Please note that all values here are machine-learned estimates of the indicated method's results, not actual calculations or measurements. Some random noise has been added.

Surrogate HSE06 | the In3V complex in silicon after capturing the Pd_i defect (remark: all defects neutral) | binding energy of the added interstitial | 1.9 eV
Note that the surrogate HSE06 association energy for neutral defects (isolated defects minus complex) for N on Ge's site next to Sb on Si's site in zinc-blende SiGe (F-43m, an ordered alloy) is 1.3 eV.
The value we adopt for the surrogate HSE06 association energy (positive if bound) for neutral pair from neutral constituents of a pair made of Si-site Sn and Si-site Cu (Sn_Si–Cu_Si) in zincblende Si₀.₅Ge₀.₅ (ordered alloy structure) is 0.35 eV.
Within surrogate HSE06, the trap binding energy (last interstitial only, all species neutral, positive if trapped) for the complex formed when a single silver interstitial joins a dopant-vacancy complex of composition N2V in diamond-cubic Ge (Fd-3m) comes to 3.7 eV.
Note that the surrogate HSE06 binding energy Eb (neutral defects, positive if bound) for Pt on Ge's site next to interstitial Ru in diamond-cubic Ge (Fd-3m) is 1.5 eV.
Going by surrogate HSE06, the stepwise interstitial binding energy for the vacancy-centred Te3V cluster in α-Ge with a single titanium interstitial attached (remark: all defects neutral) should be 1.62 eV.
The short answer is that the surrogate HSE06 interstitial trapping energy for a single copper interstitial added to a vacancy decorated with three C on adjacent substitutional sites in diamond-cubic germanium (Fd-3m) (remark: all defects neutral) is about 3.6 eV.
For the (Ag(Si)–Sc(Si)) defect complex in elemental silicon-I, surrogate HSE06 gives the binding energy (positive if they attract) (between neutral defects) as 1.4 eV.
Surrogate HSE06 predicts the E_bind (energy cost of separating the pair) for neutral pair from neutral constituents for platinum at a substitutional site complexed with niobium in an interstitial position (Pt_Si–Nb_i) in diamond cubic Si (Fd-3m, cubic) to be 2.1 eV.
Within the surrogate HSE06 approximation, the E$_{bind}$ for neutral pair from neutral constituents (> 0 is attractive) for a nearest-neighbor B$_{Si}$–Br$_{Si}$ pair in zinc-blende GeSi (F$\bar{4}$3m, #216, compositionally ordered alloy) takes the value about 1.5 eV.
Surrogate HSE06 predicts the interstitial trapping energy (energy before capture minus energy after, neutral charge states throughout) for a vacancy decorated with two Te on adjacent substitutional sites in diamond-cubic Ge (Fd-3m) with the carbon interstitial attached to be 1.8 eV.
We report the surrogate HSE06 total binding energy for a monovacancy with one Zn and one B substituted in its first shell in Si-I (remark: all defects neutral) as about 2.47 eV.
Note on a vacant site bordered by two B in substitutional positions in diamond cubic Si (Fd-3m) with an interstitial tungsten atom attached: trap binding energy (last interstitial only, all species neutral, positive if trapped) with surrogate HSE06 is about 4.09 eV.
Using surrogate HSE06, we find that the binding energy (positive if they attract) (between neutral defects) for the hafnium–silicon complex (Hf_Ge–Si_Ge) in germanium (Ge) is about 0.32 eV.
For a vacancy with two Sb and one Te on neighbouring lattice sites in elemental silicon, the total binding energy (fully separated minus clustered, neutral charge states throughout) at the surrogate HSE06 level of theory is about 6.2 eV.
